Machine-learning estimates, not calculations

Crystal	Method	Remark	Result
cubic Fe3O4(111)/hexagonal Pt2B(0001) stack	estimated r2SCAN+rVV10	-	work of interfacial separation 3.21 J m-2
CoAl(110) on top of LaAlO3(10−14)	estimated r2SCAN+rVV10	this method failed a lab check: a work of adhesion's change between two substrates	work of separation (WoS) 1.36 J m-2